Read every value below as a machine-learned estimate of what the stated method would give, not as a calculation or measurement. Some random noise has been added.

Turning to Be on Si's site next to interstitial Mo in Si2N2O (Cmc21), the surrogate HSE E_b for neutral defects (> 0 is attractive) amounts to about 5.9 eV.
Method: surrogate HSE; property: pairing energy (neutral defects, > 0 is attractive); structure: a defect pair of a Ba-for-Zn substitution and an As-for-S substitution in zinc-blende ZnS (F-43m); value: 0.5 eV.
Estimated binding energy (positive if they attract) (between neutral defects) for Si-site Zn paired with a Zn interstitial in zircon (ZrSiO4) (surrogate HSE): 6.3 eV.
With the surrogate HSE functional, the pair binding energy (neutral pair from neutral constituents, energy cost of separating the pair) for Cr replacing Ga neighboring an interstitial W atom in gallium nitride works out to 2.35 eV.
The surrogate HSE value of the binding energy (positive if they attract) (between neutral defects) for a vacancy of Sn next to Pd on Sn's site in rutile SnO2 (P42/mnm) is 1.0 eV.
With exchange and correlation described by surrogate HSE, the binding energy E_b (neutral pair from neutral constituents, positive = bound) for S on Se's site next to interstitial Na in zinc-blende ZnSe (F-43m) is 0.69 eV.
The surrogate HSE result for the binding energy of the complex (neutral defects, positive means attraction) of a defect pair of B substituting for Zn and B at an interstitial site in cubic ZnSe is about 2.6 eV.
With the surrogate HSE functional, the pairwise binding energy for the nearest-neighbour configuration of C on the S sublattice and Se on the S sublattice in single-layer MoS2 (remark: all defects neutral) works out to about 0.17 eV.
The predicted complex binding energy (neutral defects, positive means attraction) for a nearest-neighbor B_{Ge}–S_{O} pair in rutile germania (P4₂/mnm), using surrogate HSE, is about 2.1 eV.
The surrogate HSE result for the complex binding energy for neutral defects (energy cost of separating the pair) of the Co_Si-Zr_i complex in zircon-type hafnium silicate is 8.57 eV.
Our surrogate HSE estimate of the E_b (energy released on pairing) for neutral defects for the N self-interstitial next to substitutional S on the N site in beta-trisilicon tetranitride is 3.0 eV.
[surrogate HSE] The pair binding energy (positive if bound) for neutral defects for N at an interstitial site adjacent to Sc replacing Ga in CuAu-I ordered In0.5Ga0.5As (ordered arrangement of the alloy atoms) is about 1.38 eV.
Result for the (Cd_{La} + Va_{O}) complex in A-La2O3, surrogate HSE level, complex binding energy (> 0 is attractive) for neutral pair from neutral constituents: about 3.9 eV.
The surrogate HSE binding energy (positive if they attract) (between neutral defects) for the complex formed by a substitutional Te impurity at the O site and a substitutional Be impurity at the Y site in cubic yttrium(III) oxide is about 2.69 eV.
Within the surrogate HSE approximation, the pairing energy for neutral pair from neutral constituents (> 0 is attractive) for a Na–Pd defect pair (Naᵢ–Pdᵢ) in tetragonal strontium titanium oxide (I4/mcm) takes the value 0.70 eV.
If surrogate HSE is used for a Ca substitutional on Zn neighboring a Zn monovacancy in ZnSe, the resulting complex binding energy (neutral defects, isolated defects minus complex) is 0.5 eV.
We report the surrogate HSE E_bind (positive means attraction) for neutral pair from neutral constituents for a vacancy–calcium defect pair (Va_Si–Ca_Zr) in zircon (ZrSiO4) as about 3.48 eV.
If surrogate HSE is used for Ti at an interstitial site paired with a vanadium substitutional on Ga in wurtzite GaN (P6_3mc), the resulting pairing energy (isolated defects minus complex) for neutral defects is about 1.67 eV.
